None of the values below was calculated or measured; each is a machine-learned estimate of what the named method would yield. Some random noise has been added.

Density functional theory with ML-estimated HSE06 puts the interstitial binding energy (relative to the existing neutral cluster and a distant neutral interstitial, positive if bound) for diamond-cubic Ge (Fd-3m) containing the Cu_i defect attached to a vacancy with one Sn on neighbouring lattice sites at 3.05 eV.
ML-estimated HSE06 puts the neutral-interstitial binding energy for an interstitial Li atom trapped by a dopant-vacancy complex of composition AlV in Ge at 1.5 eV.
Using ML-estimated HSE06, we find that the total binding energy (energy released on assembling the neutral cluster from isolated neutral defects) for the Sn3TeV cluster in diamond cubic Si (Fd-3m) is 5.15 eV.
The ML-estimated HSE06 prediction for the pairing energy (positive means attraction) for neutral pair from neutral constituents of the Agᵢ–P_Si complex in zinc-blende Si₀.₅Ge₀.₅ (F4̄3m, ordered alloy phase) is 0.3 eV.
Next is an extra Zr atom between lattice sites bound to the dopant-decorated vacancy PV in germanium, where ML-estimated HSE06 puts the interstitial detachment energy (cost of moving the added interstitial far from the cluster, all species neutral) at 3.2 eV.
